Estimates, from a fitted model

Columns: ML-estimated elastic constant C12 [GPa]; ML-estimated bulk modulus [GPa]; ML-estimated atomic volume [Å³]
Zn3Li3SrGeF15 48.4, 61, 11.7
TmFe4Al8 38.8, 124, 14.7
Gd6ZnSb2O7 80, 98, 18.1
Ta3.16Ge0.84 154, 210, 17.3
CoAg3 98, 114, 15.7
Ru4Bi2Ho4O17 120, 166, 12.6
MoN0.258Ge0.602 166, 239, 13.7
CoCrLi 55, 86, 13.1
TiC0.273Te0.637 60, 91, 17.9
ZnCsCl3 9.0, 13.7, 30
TiCr0.2Ni1.8Ge 140, 172, 12.9
Li0.25Tl0.75F 20.6, 24.6, 19.2
Pt2Tb2O7 151, 214, 12.1
Ag0.97Au0.03 92, 106, 17.1
YbAl0.6Ga2.4 32.8, 71, 19.2
Ti0.9Hf0.1 84, 103, 18.1
Zn2Ge 46.7, 71, 18.0
Ni6Nb3Sm2Ge6C3 113, 160, 14.2
Sn0.95Sb0.05 36.6, 49.1, 28
MnAlPd2 125, 141, 14.6
AlB2Mo5 154, 263, 12.8
NbMoH 155, 222, 11.7
Al6V2Cu3O17 100, 130, 10.6
Sr0.3Hg0.7N2O6 24.7, 24.3, 13.7